# Approximate values from a learned model for materials that may not exist (not calculations)

Ba2HfSnP4O16 (P1) by ML-r²SCAN → electronic dielectric permittivity εel (r2SCAN meta-GGA) 2.85